Surrogate-model predictions

| Crystal | Symmetry | System | Theory | Result |
|---|---|---|---|---|
| Hf0.5Zr0.5O2 in hafnia's polar orthorhombic form, with Hf and Zr in alternate (001) planes | - | substitutional Cd on the Zr site as a nearest neighbour of Al on the Zr sublattice | estimated HSE06 | binding energy with the Fermi level at mid-gap -0.02 eV |
| silicon | - | substitutional As on the Si sublattice paired with a Cr_i interstitial | surrogate HSE06 | fixed-charge binding energy for As_Si(+1) + Cr_i(0) + e⁻ → As_Si–Cr_i(0) 0.16 eV |
| wurtzite AlN | - | single Fe atom replacing Al with an extra C atom between lattice sites as its nearest neighbour | estimated HSE06 | charge-conserving binding energy for Fe_Al(0) + C_i(+4) → Fe_Al–C_i(+4) 0.1 eV |
| diamond-cubic Ge | Fd-3m | Au_Ge substitutional defect in the first coordination shell of Sb occupying one Ge site | ML-estimated HSE06 | complex binding energy, Au_Ge(-1) + Sb_Ge(+1) → Au_Ge–Sb_Ge(0) 0.54 eV |
| HfO2 | Pca21 | Sr occupying one Hf site directly beside Se occupying one O site | surrogate HSE06 | reaction energy gain for Se_O(-1) + Sr_Hf(-2) → Se_O–Sr_Hf(-3) 0.22 eV |
| alpha-Al2O3 | - | calcium replacing an aluminum atom paired with tellurium replacing an oxygen atom | ML-estimated HSE06 | binding energy in the neutral charge state 2.32 eV |